- Ir3BeTiY (P63/mmc), (0001) face: an ML model of the study of adsorption in HSE06+D4 (starting from r2SCAN's structures) energy of adsorption of sulfur from D4-corrected HSE06 -2.9 eV
- InNa5Te3 (P21/c), (102) face: an ML model of the study of adsorption in HSE06 (starting from r2SCAN+rVV10's structures) DFT-HSE06 adsorption energy of atomic oxygen 0.9 eV
- BaHg2Bi (Fm-3m), (100) surface: ML-r2SCAN r²SCAN ΔE_ads(F) -1.4 eV
- Gd2O3 (C2/m), (001) face: an ML model of the study of adsorption in HSE06 (starting from r2SCAN's structures) ΔE_ads(OH) at the HSE06 level 1.5 eV
- Zn2Ni3Sc (P6/mmm), (10-11) face: an ML model of the study of adsorption in HSE06 (starting from r2SCAN's structures) DFT-HSE06 adsorption energy of atomic fluorine -1.6 eV
- ZrSi (Pnma), (210) face: ML-RPBE RPBE adsorption energy of OH -1.0 eV
- KZn4Ga (P-6m2), (10-13) surface: ML-RPBE DFT (RPBE) adsorption energy for H* 0.0 eV
- ZnCaSi3O8 (P-1), (11-2) face: an ML model of the study of adsorption in HSE06+D4 (starting from r2SCAN's structures) energy of adsorption of H2O from the D4-corrected HSE06 hybrid functional -1.3 eV
- MoAgTe (P213), (100) face: an ML model of the study of adsorption in HSE06 (starting from r2SCAN's structures) DFT-HSE06 adsorption energy of atomic oxygen 0.9 eV
- CoCuSr2N2 (P42/mnm), (001) face: an ML model of the study of adsorption in HSE06 (starting from r2SCAN's structures) DFT-HSE06 adsorption energy of atomic sulfur -1.8 eV
- Lu9Te2 (Pbam), (010) face: ML-RPBE DFT (RPBE) adsorption energy for C* 0.6 eV
- Al5Ru6Ta (Immm), (001) face: an ML model of the study of adsorption in HSE06 (starting from r2SCAN's structures) DFT-HSE06 adsorption energy of atomic hydrogen -0.8 eV
- Mn2ReGa (Cmcm), (010) surface: an ML model of the study of adsorption in HSE06+D4 (starting from r2SCAN's structures) energy of adsorption of hydrogen from D4-corrected HSE06 -0.5 eV
- Pd6La5 (Cmmm), (010) face: ML-RPBE DFT (RPBE) adsorption energy for S* -2.5 eV
- kravtsovite (Ag2PdS), (130) face: ML-RPBE DFT (RPBE) adsorption energy for O* 1.7 eV
- GeAgBi2 (P4/nmm), (001) face: ML-RPBE DFT (RPBE) adsorption energy for H* 0.6 eV
- NiCa2P (Amm2), (111) face: an ML model of the study of adsorption in HSE06 (starting from r2SCAN's structures) ΔE_ads(OH) at the HSE06 level -2.0 eV
- Mg3Se4 (C2/m), (20-1) surface: ML-RPBE DFT (RPBE) adsorption energy for C* 4.3 eV
- Hf7Mo (Im-3m), (110) surface: ML-RPBE DFT (RPBE) adsorption energy for N* -2.9 eV
- PtCrMo2N (P3m1), (11-20) face: an ML model of the study of adsorption in HSE06+D4 (starting from r2SCAN's structures) energy of adsorption of hydrogen from D4-corrected HSE06 -1.0 eV
- W3Ta2B4 (Fmmm), (011) face: ML-r2SCAN r²SCAN ΔE_ads(C) 1.0 eV
- ThFe2Ge2 (I4/mmm), (213) surface: ML-r2SCAN r²SCAN ΔE_ads(H) -0.2 eV
- Ni3GeO8 (R-3m), (11-23) face: ML-r2SCAN r²SCAN ΔE_ads(H) -2.3 eV
- CuNiTi6 (Pmm2), (100) face: an ML model of the study of adsorption in HSE06 (starting from r2SCAN's structures) ΔE_ads(CO) at the HSE06 level -3.4 eV